These calculated values have been blurred a little, so none is exact

## baddeleyite-type HfO2, complex formed by a substitutional Si impurity at the Hf site and a substitutional Si impurity at the Hf site
approximate HSE06 results
remark: some electrons of Si_Hf–Si_Hf(-4) may be the host's own; Si_Hf–Si_Hf(-4) may not be converged; some electrons of Si_Hf(-2) may be the host's own
E_b (Si_Hf^2- + Si_Hf^2- → (Si_Hf–Si_Hf)^4-, positive = bound): -0.37 eV

## wurtzite BeO (space group P63mc), vacancy of O next to interstitial H
approximate HSE06 results
E_b (V_O^2+ + H_i^+ → (V_O–H_i)^3+, positive = bound): -1.01 eV

## ordered Hf0.5Zr0.5O2 (space group Pc, No. 7), complex formed by a substitutional Mg impurity at the Hf site and the O vacancy, alloy in an ordered configuration
approximate HSE06 results
E_b (Fermi level in the middle of the gap, positive = bound): 1.64 eV

## InGaZnO4 (space group P2/m), Mg on Zn's site next to N on O's site, an ordered alloy
approximate HSE06 results
E_b (Mg_Zn^0 + N_O^0 → (Mg_Zn–N_O)^0, positive = bound): -0.02 eV